Source of all values: a machine-learned model estimating the named method's output, not calculations or measurements. Some random noise has been added.

The ML-estimated HSE06 prediction for the interstitial binding energy (relative to the existing neutral cluster and a distant neutral interstitial, positive if bound) of diamond-cubic germanium (Fd-3m) containing vanadium at an interstitial site attached to a vacant site bordered by three Ga in substitutional positions is 2.57 eV.
Note on a vacancy of Cu next to Bi on O's site in Cu2O (Pn-3m): binding energy (positive if they attract) (between neutral defects) with ML-estimated HSE06 is 1.4 eV.
Within the ML-estimated HSE06 approximation, the stepwise interstitial binding energy for sodium at an interstitial site bound to the SV cluster in silicon (Si) (remark: all defects neutral) takes the value about 2.6 eV.
Here the interfacial work of separation (both surfaces relaxed, impurity retained by the one that binds it more strongly) for Sb(0001) in contact with FeB-structured TiSi(210) across an interface containing 8.2 atoms/nm² of boron (remark: not checked against measurements) is given by ML-estimated r2SCAN as 0.88 J/m².
For the relaxed work of separation (cost per unit area of detaching the film, with the impurity on the more favourable face) for Cr(110) deposited over nitrogen at an areal density of 4.6 nm^-2 on sinoite-structured Si$_{2}$N$_{2}$O(110) (remark: this method failed its lab check), the ML-estimated r2SCAN+rVV10 value is about 1.9 J/m².
For an interstitial oxygen atom bound to a single SbV defect in Si-I, the attachment energy (one extra neutral interstitial joining a neutral cluster, positive if bound) expected from ML-estimated HSE06 is 2.2 eV.
For a vacant site bordered by three Zn in substitutional positions in diamond cubic Si after capturing a single chlorine interstitial, we find the ML-estimated HSE06 incremental binding energy (separate cluster and interstitial minus the combined complex, all neutral) to be 5.30 eV.
With exchange and correlation described by ML-estimated r2SCAN, the segregation energy (negative when the best interface site is more stable than a site inside the semiconductor) for Y$_{2}$In on Si(100) with the P_Si substitutional defect at the interface (remark: an idealized interface) is -1.9 eV.
ML-estimated HSE06 association energy (isolated defects minus complex) for neutral pair from neutral constituents for a substitutional As impurity at the W site adjacent to a substitutional Cl impurity at the S site in 2H-WS2: 1.9 eV.
[ML-estimated HSE06] The binding energy for neutral pair from neutral constituents (positive = bound) for the Mo-Ni pair (Mo(Si)–Ni(Si)) in diamond cubic silicon is about 1.16 eV.
The ML-estimated HSE06 functional places the binding energy (neutral pair from neutral constituents, energy cost of separating the pair) for the chromium–nickel complex (Cr_i–Ni_i) in zincblende SiGe (ordered alloy) at about 0.95 eV.
Estimated relaxed work of separation for NiAl(110) deposited over a sheet density of 2.9e14 zirconium atoms per cm² on FeB-structured TiB(101) (remark: not checked against measurements) (ML-estimated r2SCAN): 2.40 J/m².
The ML-estimated HSE06 data give the binding energy (positive if they attract) (between neutral defects) for the B_Ge-Zn_Ge complex in Ge (germanium) as -0.05 eV.
The ML-estimated r2SCAN number for the energy of segregation (dopant at the optimal interface site minus dopant in the semiconductor) of an interstitial gold atom at the buried interface of Os (hcp)-covered SiGe(100) (remark: an idealized interface) is -2.8 eV.
